# Output of a DFT surrogate for materials that may not exist (not calculations)

With ML-HSE, we obtain for PbSiB2As4O13 in P1 (remark: without LO-TO splitting) a maximum zone-center phonon frequency (no LO-TO splitting) of 1260 1/cm.
With an ML model of a dielectric-dependent hybrid + SOC, we obtain for the β-Al0.75Ga1.25O3/β-In0.25Ga1.75O3 heterojunction on β-Al0.25Ga1.75O3(−201) (remark: this method failed a lab check) a valence band lineup (β-Al0.75Ga1.25O3 measured from β-In0.25Ga1.75O3) of -0.26 eV.
With ML-HSE, we obtain for a (2 0 -1)-oriented surface of TiOF2 in #4 (from the bulk band edges) an ionisation energy of 10.66 eV.
With ML-r2SCAN+rVV10 with HSE06 band edges, we obtain for AgYTe2(100) (P-421m) on top of RbBr(100) (Fm-3m), fit 2 a valence band lineup (AgYTe2 measured from RbBr) of 0.70 eV.
With ML-r2SCAN+rVV10 with HSE06 band edges, we obtain for BaSnO3(100) (Pm-3m) on top of YFeO3(110) (Pnma) a valence band lineup (BaSnO3 measured from YFeO3) of -0.79 eV.
Calculations on InTeBr in #59 with ML-r2SCAN and r2SCAN+rVV10 yield a high-frequency dielectric constant ε_∞ of 6.86.
With ML-r2SCAN+rVV10, we obtain for Pt(110) (Fm-3m) on top of CuInSe2(110) (I-42d) (remark: this method failed a lab check) a work per unit area to separate the interface into two free surfaces of 2.29 J/m².
Calculations on SrMn2P2 (strontium manganese phosphide) in #139 with ML-r2SCAN and HSE06 yield a high-frequency dielectric constant ε_∞ of 10.1.
With ML-HSE, we obtain for amorphous silicon yttrium aluminum oxide (Si0.65Y0.23Al0.12O1.825) (remark: a learned potential made the glass) an estimated energy gap including band tails of 5.84 eV.
Calculations on YNi2(111) (Fd-3m) on top of W(100) (Pm-3n) with ML-r2SCAN+rVV10 (remark: this method failed a lab check) yield a work per unit area to separate the interface into two free surfaces of 4.55 J/m².
With ML-r2SCAN with HSE06 band edges, we obtain for As on P's site in PtSi3P2 in P1 (in the growth that favours it most) (remark: further charges may be stable) a formation energy ΔE_f with the Fermi level at the center of the bandgap of 0.05 eV.
With ML-HSE, we obtain for IrF4 in C2/c a high-frequency dielectric constant ε_∞ of 3.30.
With ML-r²SCAN, we obtain for SrYZr2N4 (strontium yttrium zirconium nitride) in #63 a plasma frequency of 2.86 eV.
With ML-r2SCAN+rVV10, we obtain for C4H20MnN4Te2 in #15 (remark: without LO-TO splitting) a maximum zone-center phonon frequency (no LO-TO splitting) of 3510 1/cm.
With ML-r2SCAN+D3, we obtain for amorphous Si29Ge11As5Te55 (remark: a learned potential made the glass) a formation energy of 0.04 eV per atom.
Calculations on the interface between Hf5Si3 and AlGaN2(000-1) with ML-r²SCAN yield an energy per unit interface area of 0.31 J/m².
Calculations on a crystalline Nb3MoC4 gate on a-SiO2 with ML-r²SCAN (remark: a learned potential made the glass; this method failed a lab check) yield an eWF of 4.13 eV.
With ML-r2SCAN+rVV10, we obtain for Po8Ge2Mo2F7 in #225 an estimated E_g of 0.21 eV.
With ML-r²SCAN, we obtain for Zr10Ti6Cu6GeSe in #5 a plasma frequency of 1.62 eV.
With ML-HSE, we obtain for KCS3 in #1 an ε(0) of 5.98.
With ML-r2SCAN with HSE06 band edges, we obtain for a Cl dopant on a F site in Ba3Al2F12 (barium aluminum fluoride) in #58 (in the growth that favours it most) (remark: further charges may be stable) a formation energy ΔE_f with the Fermi level at the center of the bandgap of 0.76 eV.
With ML-r2SCAN on a learned potential's paths, we obtain for Va_Se migration in CeAsSe in #62 (path: the easiest) a migration energy barrier of 1.28 eV.
With ML-r2SCAN+rVV10, we obtain for amorphous Ta-Cu alloy (38 at.% Cu, balance Ta, density 2.943 g/cm³) (remark: a learned potential made the glass) a formation energy of 0.41 eV per atom.
Calculations on a-Al21.2Si12.4Y6.4O48.1N12 with an ML model of a learned potential yield a dens. of 3.27 g/cm³.
Calculations on Si diffusing interstitially in Cd3SiAs2S2 in #115 (ion charge: 1, path: the easiest) with ML-r2SCAN on a learned potential's paths yield a migration energy barrier of 0.81 eV.
Calculations on a (1 0 -2)-oriented surface of O6N4 in #14 with ML-r2SCAN+D4 yield an ionisation energy of 7.76 eV.
With ML-r2SCAN+U, we obtain for a (3 1 -1)-oriented surface of Sr2Ge2SnO8 in #12 (from the bulk band edges) an ionisation energy of 7.05 eV.
Calculations on a (01-11)-oriented surface of V6NaGa intermetallic in #166 with ML-r²SCAN yield a workfunction of 3.32 eV.
With ML-HSE, we obtain for N on O's site in MgAl2O4 in Fd-3m (remark: further charges may be stable) a transition level ε(+1/0) measured from the VBM of 1.54 eV.
With ML-r²SCAN, we obtain for a (1 1 2)-oriented surface of YMg8Ag4 intermetallic in #139 a γ_surf of 0.99 J/m².
With ML-r²SCAN, we obtain for Ca2PbZrO6 (calcium lead zirconium oxide) in #146 an electron effective mass of 0.73 mₑ.
With ML-DD-RSH-CAM, we obtain for Y on Cd's site in Mg2HgCdS4 in I-42m (remark: further charges may be stable) a transition level ε(+1/0) measured from the VBM of 3.20 eV.